Machine-learning estimates, not calculations

Compound; Theory; Remark; Work of separation [J/m2]
tetragonal Co2B (101) deposited on cubic AgCl (100); surrogate r²SCAN+rVV10; this method failed a lab check: work of separation; 1.58
cubic NdSe (100) deposited on zircon-type CaCrO4 (101); surrogate r²SCAN+rVV10; this method failed a lab check: work of separation; 1.85
film of CuZn (110) on YVO4 (100); surrogate r²SCAN+rVV10; this method failed a lab check: a work of adhesion's change between two substrates; 0.57
tetragonal TaP (101) deposited on rhombohedral RbDyO2 (0001); surrogate r²SCAN+rVV10; this method failed a lab check: work of separation; 0.59
film of CuZn (110) on KBr (110); surrogate r²SCAN+rVV10; this method failed a lab check: a work of adhesion's change between two substrates; 0.37
Os(0001) on PbF2(111) (fluorite structure); surrogate r²SCAN+rVV10; this method failed a lab check: a work of adhesion's change between two substrates; 1.04
Pm-3m TiIr3(110) on Fd-3m LaRu2(111); surrogate r²SCAN+rVV10; -; 3.8
film of Ag (111) on ZrSi (210); surrogate r²SCAN+rVV10; this method has passed no lab check, and failed one on pairs that react; 2.14
Fm-3m La(110) on P63/mmc Cd(10-11); surrogate r²SCAN+rVV10; -; 2.15
fcc Pt (110) deposited on cubic RuSi (110); surrogate r²SCAN+rVV10; this method failed a lab check: work of separation; 4.64
film of TiN (001) on Na2O (110); surrogate r²SCAN+rVV10; this method failed a lab check: a work of adhesion's change between two substrates; 1.14
film of Bi (0001) on LiYF4 (112); surrogate r²SCAN+rVV10; this method failed a lab check: a work of adhesion's change between two substrates; 0.22